# Values estimated by a neural network for known or invented materials (not first-principles results)

At the ML-r2SCAN+U level, MgCaTi2O6 (R3, No. 146) (remark: without LO-TO splitting) shows a highest-frequency Γ mode without LO–TO splitting of 733 cm⁻¹.

At the ML-HSE06 with spin–orbit coupling level, the In0.0625Al0.625Ga0.3125N/AlxGa1−xN (x = 0.625) heterojunction on a (0001) In0.3125Al0.6875N substrate (remark: this method failed a lab check) shows a valence-band offset (In0.0625Al0.625Ga0.3125N minus Al0.625Ga0.375N) of 0.01 eV.

According to ML-r2SCAN, the (0001) facet of In3Nb4N8 (P-6m2, No. 187) has a work function of 4.03 eV.

According to ML-r2SCAN, crystalline NiOs in contact with Al2O3, interfacial oxygen 7 nm⁻² (remark: a learned potential made the glass) has an unrelaxed W_ad of 1.45 J m⁻².